Estimates for ideal, clean interfaces

With surrogate r2SCAN+rVV10, we obtain for the orthorhombic V₂C (110)/orthorhombic Li₂PdO₂ (011) interface (remark: this method failed a lab check: work of separation) an ideal work of separation (W_sep) of 2.5 J/m².
Calculations on the TaN (10-10) [P-6m2]/cubic LaMg₂ (100) interface with surrogate r2SCAN+rVV10 yield an ideal work of separation (W_sep) of 2.2 J/m².
Calculations on P-6m2 MoP(0001) on P-62m Pt2Ge(10-10) with surrogate r2SCAN+rVV10 yield an ideal work of separation (W_sep) of 4.4 J/m².
With surrogate r2SCAN+rVV10, we obtain for the hexagonal WC (10-10)/cubic ScNiBi (110) interface (remark: this method failed a lab check: work of separation) an ideal work of separation (W_sep) of 2.8 J/m².
Calculations on the orthorhombic Rb₂Se₃ (110)/cubic NaF (100) interface with surrogate r2SCAN+rVV10 yield an ideal work of separation (W_sep) of 0.2 J/m².
Calculations on the cubic V₃Sn (100)/monoclinic TiS₃ (001) interface with surrogate r2SCAN+rVV10 (remark: this method failed a lab check: work of separation) yield an ideal work of separation (W_sep) of 2.6 J/m².
With surrogate r2SCAN+rVV10, we obtain for Fm-3m CoSi2(111) on R-3m RbSmO2(0001) (remark: this method failed a lab check: work of separation) an ideal work of separation (W_sep) of 0.5 J/m².
Calculations on the cubic MgAl₂O₄ (100)/rhombohedral MoS₂ (0001) interface with surrogate r2SCAN+rVV10 yield an ideal work of separation (W_sep) of 0.3 J/m².
With surrogate r2SCAN+rVV10, we obtain for the AuCu3-type TmIn₃ (110)/cubic KZnF₃ (110) interface (remark: this method failed a lab check: work of separation) an ideal work of separation (W_sep) of 1.3 J/m².
Calculations on Tl(0001) on LiCl(110) (rock salt structure) with surrogate r2SCAN+rVV10 (remark: this method failed a lab check: a work of adhesion's change between two substrates) yield a separation work of 0.3 J/m².
Calculations on the cubic LaRu₂ (100)/cubic LaCd (100) interface with surrogate r2SCAN+rVV10 yield an ideal work of separation (W_sep) of 3 J/m².
Calculations on the α-MoGe₂ (001)/tetragonal TaTe₄ (100) interface with surrogate r2SCAN+rVV10 yield an ideal work of separation (W_sep) of 1.5 J/m².